| crystal | symmetry | case | method | remark | result |
|---|---|---|---|---|---|
| cubic ZrIr3(111)/tetragonal AlInAs2(100) [zincblende (110)] interface | - | - | ML-r2SCAN+rVV10 | this method failed a lab check | work per unit area to separate the interface into two free surfaces 2.91 J m⁻² |
| a-Si26Al10.1O57.5N6.4 | - | - | ML-HSE06 | a learned potential made the glass | predicted bandgap with tail states 5.17 eV |
| cubic Ba6SnO8 | No. 225 | - | ML-HSE06 | - | electronic dielectric constant 3.47 |
| monoclinic MgFe2CuF11 | No. 14 | - | ML-r2SCAN+U | - | incompressibility 53 GPa |
| orthorhombic LaCrO3(100) on tetragonal CuGaSe2(110) | - | - | ML-r2SCAN+rVV10 with HSE06 band edges | - | valence band discontinuity ΔEv (positive if higher in LaCrO3) -1.99 eV |
| cubic SrLaZnAsO6 | No. 216 | Va_{O} (q = 0) center, O-rich regime | ML-r2SCAN | - | energy of formation 3.94 eV |
| tetragonal LaY2MgC | No. 123 | (113) surface plane | ML-r2SCAN | - | E_surf 1.03 J m⁻² |
| trigonal Ni2Sn4Te | No. 164 | - | ML-r2SCAN+U | without LO-TO splitting | ω_max(Γ) 218 cm-1 |
| tetragonal SrHfN2 | No. 129 | (001) surface plane, from the bulk band edges | ML-r2SCAN | - | ionization potential 2.59 eV |
| In(001)/ML GaTe contact | - | - | ML-r2SCAN+rVV10 | - | unrelaxed separation energy per unit area 0.31 J m⁻² |
| Dy15H14AuCl2AsS2 | C2/c | - | ML-r2SCAN+rVV10 | - | formation energy -1.12 eV atom⁻¹ |
| orthorhombic Fr2CdS2 | No. 72 | - | ML-r2SCAN+rVV10 | - | CBM effective mass 0.258 m₀ |